Properties predicted by machine learning for known or invented materials (not simulated directly):

BaYAuTe2Se [Cmcm]; ML-r²SCAN+rVV10; mean electron effective mass 0.6 electron masses
Cu3Au(110) on a NaLuS2(0001) substrate, coincidence cell 2; ML-r²SCAN+rVV10 with HSE06 band edges (remark: this method failed a lab check); electron barrier 1.3 eV
ThFe2Co21As5 [Cm]; ML-r2SCAN; formation energy -0.1 eV per atom
Sc2MnBe6Co2AgSn2 [Aea2]; ML-r²SCAN+rVV10; formation energy -0.2 eV per atom